* Sr4Nb2O9 [P63/m], Sm on Sr's site: ML-r2SCAN with HSE06 band edges (remark: further charges may be stable; 4f levels left out) E(+/0) - E_VBM 4.3 eV